Output of a DFT surrogate for possibly hypothetical materials:

1. amorphous Si34B33Fe33 oxynitride with 24% N: ML-r²SCAN+rVV10 (remark: a learned potential made the glass) E 80 GPa
2. amorphous Zr₀.₄₈Al₀.₂₄Ti₀.₁₅Nb₀.₁₃O₁.₉₄: ML-r²SCAN+rVV10 (remark: a learned potential made the glass) E 133 GPa
3. amorphous Zr₀.₆La₀.₃₅Hf₀.₀₅O₁.₈₂: ML-r²SCAN+rVV10 (remark: a learned potential made the glass) E 113 GPa
4. amorphous Si₀.₄₅Te₀.₁₉Se₀.₃₆: ML-r²SCAN+rVV10 (remark: a learned potential made the glass) E 24.0 GPa
5. amorphous aluminum hafnium oxynitride (Hf/(Al+Hf) = 0.23, N/(N+O) = 0.5): ML-r²SCAN+rVV10 (remark: a learned potential made the glass) E 182 GPa
6. amorphous Co₀.₅₁Ti₀.₃₁Y₀.₁₈: ML-r²SCAN (remark: a learned potential made the glass; the modulus is about 15% above a fully relaxed glass's) E 86 GPa
7. amorphous Fe₀.₆₅C₀.₁₇Te₀.₁₈: ML-r²SCAN (remark: a learned potential made the glass; the modulus is about 15% above a fully relaxed glass's) E 89 GPa
8. amorphous Lu₀.₅₈N₀.₄₂ (density 2.911 g/cm³): ML-r²SCAN+rVV10 (remark: a learned potential made the glass) E 160 GPa
9. amorphous Ge₀.₀₆As₀.₁₇Sb₀.₀₇Se₀.₇: ML-r²SCAN+rVV10 (remark: a learned potential made the glass) E 14.7 GPa
10. amorphous Sn56Ga29In12Si3 oxide: ML-r²SCAN+rVV10 (remark: a learned potential made the glass) E 125 GPa
11. amorphous Zr₀.₇₈F₀.₂₂ (density 2.427 g/cm³): ML-r²SCAN+rVV10 (remark: a learned potential made the glass) E 94 GPa
12. amorphous Zn₀.₆₈Sn₀.₂₂Zr₀.₁O₁.₃₂: ML-r²SCAN+rVV10 (remark: a learned potential made the glass) E 109 GPa
13. amorphous Ti73Al22Zr5 oxide: ML-r²SCAN+rVV10 (remark: a learned potential made the glass) E 133 GPa
14. amorphous B₀.₅₅La₀.₂₉Ca₀.₁₆O₁.₄₂: ML-r²SCAN+rVV10 (remark: a learned potential made the glass) E 68 GPa
15. amorphous Se29Ge4S67: ML-r²SCAN+rVV10 (remark: a learned potential made the glass) E 10.6 GPa
16. amorphous B₀.₅₄Al₀.₂₆P₀.₁Si₀.₁O₁.₆₅: ML-r²SCAN+rVV10 (remark: a learned potential made the glass) E 47.7 GPa
17. amorphous Ge₀.₀₄Sb₀.₃Te₀.₆₆: ML-r²SCAN+rVV10 (remark: a learned potential made the glass) E 20.8 GPa
18. amorphous Fe₀.₃₆Ga₀.₂₈B₀.₃₆: ML-r²SCAN (remark: a learned potential made the glass; the modulus is about 15% above a fully relaxed glass's) E 152 GPa
19. amorphous Hf₀.₆₈Ga₀.₃₂O₁.₈₄: ML-r²SCAN+rVV10 (remark: a learned potential made the glass) E 139 GPa
20. amorphous Hf₀.₅₁Si₀.₄₁Al₀.₀₈O₁.₉₆: ML-r²SCAN+rVV10 (remark: a learned potential made the glass) E 102 GPa
21. amorphous Hf₀.₂₆Ge₀.₀₇Se₀.₆₇: ML-r²SCAN+rVV10 (remark: a learned potential made the glass) E 37.0 GPa
22. amorphous Ta₀.₂₅Co₀.₀₃C₀.₇₂ (density 2.732 g/cm³): ML-r²SCAN+rVV10 (remark: a learned potential made the glass) E 351 GPa
23. amorphous Co₀.₈₂Zr₀.₁₁C₀.₀₇: ML-r²SCAN (remark: a learned potential made the glass; the modulus is about 15% above a fully relaxed glass's) E 146 GPa
24. amorphous Nb91H9 at 2.281 g/cm³: ML-r²SCAN+rVV10 (remark: a learned potential made the glass) E 118 GPa
25. amorphous Si21Se67S12: ML-r²SCAN+rVV10 (remark: a learned potential made the glass) E 11.2 GPa
26. amorphous Ag₀.₂₄S₀.₇₆: ML-r²SCAN+rVV10 (remark: a learned potential made the glass) E 24.7 GPa
27. amorphous Fe₀.₈₄W₀.₀₆B₀.₁: ML-r²SCAN (remark: a learned potential made the glass; the modulus is about 15% above a fully relaxed glass's) E 158 GPa
28. amorphous Sb₀.₅₂Te₀.₁₁Se₀.₂₂S₀.₁₅: ML-r²SCAN+rVV10 (remark: a learned potential made the glass) E 22.6 GPa
29. amorphous Fe₀.₅Si₀.₂₆O₀.₀₄H₀.₂ (density 2.627 g/cm³): ML-r²SCAN+rVV10 (remark: a learned potential made the glass) E 209 GPa
30. amorphous Si₀.₄₇Sr₀.₃₉B₀.₁₄O₁.₅₄: ML-r²SCAN+rVV10 (remark: a learned potential made the glass) E 57 GPa
31. amorphous Ni90La10 oxide: ML-r²SCAN+rVV10 (remark: a learned potential made the glass) E 97 GPa
32. amorphous Al60Ni29Ti11: ML-r²SCAN (remark: a learned potential made the glass; the modulus is about 15% above a fully relaxed glass's) E 132 GPa